Estimates, from a fitted model

ML-estimated highest zone-centre phonon frequency [meV]:
K₂O₀.₉Se₀.₁ = 31.5
Hf0.5Zr0.5SiO4 = 128
WFeVO₇ = 125
Hf₃Ba₃Ge₇N₄O₁₇ = 113
ordered In₁.₇₅Al₀.₂₅O₃ = 85.8
ZrAs₁.₅₈Se₀.₂₉₂₅S₀.₀₉₇₅ = 36.3
germanium(II) oxide = 70.7
Be₄SeO₇ = 140
Cr₂MgTe₄ = 34.2
Tb2ZnSiO6 = 106
CsHSO₃ = 248
MoFeCu₂O₆ = 109
Cl₁₀Cs₅PdSc = 42.5
VInO₃ = 81.8
P₀.₅Mg₂As₁.₅O₇ = 139
Sc₀.₈Yb₀.₂AgGe = 32.3